Surrogate-model predictions

Compound & Functional & Remark & Work of separation W_sep [J/m²] \\
\hline
P63mc CdS(0001)A on R-3m RbErS2(0001) & ML-estimated r²SCAN+rVV10 & - & 0.28 \\
Y₃Ge₄(001) [Cmcm]/Pd₇Se₄(100) [P2₁2₁2] & ML-estimated r²SCAN+rVV10 & - & 2.96 \\
W(110)/In₂O₃(01−12) (corundum type) interface & ML-estimated r²SCAN+rVV10 & this method failed a lab check: a work of adhesion's change between two substrates & 3.06 \\
PdCu₃(100) [Pm-3m]/HfSi₂(001) [Cmcm] & ML-estimated r²SCAN+rVV10 & - & 3.4 \\
LaSn₃(110) [Pm-3m]/CdGeAs₂(110) [I-42d] & ML-estimated r²SCAN+rVV10 & this method failed a lab check: work of separation & 1.12 \\
Fd-3m Co3O4(100) on Pm-3m KMgF3(100) & ML-estimated r²SCAN+rVV10 & - & 1.33 \\
P-6m2 ZrTe(10-10) on P63mc BeO(10-10) & ML-estimated r²SCAN+rVV10 & this method failed a lab check: work of separation & 0.32 \\
Co(100) [Fm-3m]/MnAs(10-10) [P6₃/mmc] & ML-estimated r²SCAN+rVV10 & - & 2.75 \\
P63mc Ru7B3(11-20) on P63/mmc Ti2AlC(0001) & ML-estimated r²SCAN+rVV10 & - & 5.41 \\
Ti(10-10) [P6₃/mmc]/CsHgF₃(100) [Pm-3m] & ML-estimated r²SCAN+rVV10 & this method failed a lab check: work of separation & 4.82 \\
La(0001) [P6₃/mmc]/Sb₂Te(0001) [P-3m1] & ML-estimated r²SCAN+rVV10 & - & 2.01 \\
Rb₂PtCl₆(110) [Fm-3m]/BaTiO₃(010) [Amm2] & ML-estimated r²SCAN+rVV10 & - & 0.32 \\
Cu(001)/BaO-terminated cubic perovskite-structured BaZrO₃(001) interface & ML-estimated r²SCAN+rVV10 & this method failed a lab check: a work of adhesion's change between two substrates & 0.81 \\
Fm-3m KCl(110) on Fd-3m Ca2Nb2O7(110) & ML-estimated r²SCAN+rVV10 & - & 0.43 \\
SiC(111)B [F-43m]/TmNiSb(110) [F-43m] & ML-estimated r²SCAN+rVV10 & - & 2.8 \\
CuPd(110)/tungsten carbide-structured MoC(10−11) interface & ML-estimated r²SCAN+rVV10 & this method has passed no lab check, and failed one on pairs that react & 3.49 \\
Fe₃O₄(111) [Fd-3m]/Pd₃Sn(111) [Pm-3m] & ML-estimated r²SCAN+rVV10 & - & 1.95 \\
Cd(0001)/Ti-terminated 211 MAX-structured Ti₂GaC(0001) interface & ML-estimated r²SCAN+rVV10 & this method has passed no lab check, and failed one on pairs that react & 3.12 \\
Nb₃Au(111) [Pm-3n]/NbIr(101) [P4/mmm] & ML-estimated r²SCAN+rVV10 & - & 4.26 \\
C2/m TaSb2(20-1) on Pm-3m ScAl3(100) & ML-estimated r²SCAN+rVV10 & - & 1.67 \\
B₆As(0001) [R-3m]/ZrO₂(101) [P4₂/nmc] & ML-estimated r²SCAN+rVV10 & - & 2.55 \\
Fd-3m MgCu2(111) on Pm-3m YZn(111) & ML-estimated r²SCAN+rVV10 & - & 3.32 \\
Pt₂Si₃(10-10) [P6₃/mmc]/Ag(100) [Fm-3m] & ML-estimated r²SCAN+rVV10 & - & 1.96 \\
Ca(111)/anti-CdI2-structured Ta₂C(01−12) interface & ML-estimated r²SCAN+rVV10 & this method has passed no lab check, and failed one on pairs that react & 2.23 \\